At the ML-r²SCAN level, Be5CrN8Th2 [Cmcm, no. 63] shows a cohesive energy of 5.78 eV/atom.
According to ML-r²SCAN+rVV10, BiSc3Se6 [Cmc21, no. 36] has a predicted least direct gap with spin-orbit coupling of 1.13 eV.
According to ML-r²SCAN, La5P8Zr3 [R-3m, no. 166] has an elastic constant (C33) of 156 GPa.
At the ML-r²SCAN level, BaGe2Mg2O7 [C2/c, no. 15] (calculated at 300 K) shows a frequency below which heat is carried (90%) of 253 cm-1.
At the ML-r²SCAN level, As2BaO4 [P21/c, no. 14] shows a net moment of 0.000 μB/atom.
At the ML-r²SCAN level, La2Pt2Zn3 [C2/m, no. 12] shows a predicted band gap with spin-orbit coupling of 0.00 eV.
According to ML-r²SCAN, Ba6Ag2O [P21/c] has a resistivity times mean free path of 51.1 ×10⁻¹⁶ Ω m².
At the ML-r²SCAN level, CaGeTe [P21/c] shows a r2SCAN gap without the coupling of 0.51 eV.
At the ML-r²SCAN level, La2Pd2Te [P4/mbm, no. 127] shows a Debye temperature of 194 K.
According to ML-r²SCAN shifted to the HSE06 gap, GeO6Sc2Zn [R3, no. 146] has a refractive index at 589 nm (along c) of 1.97.
According to ML-r²SCAN and HSE06, Ca3MnS7Tl [P63, no. 173] has a largest longitudinal g of 88 mV m/N.
At the ML-r²SCAN+U level, Cu2Mo2O12TaTe [P-42m, no. 111] shows an electron mass (in the ab plane) of 3.7 m_e.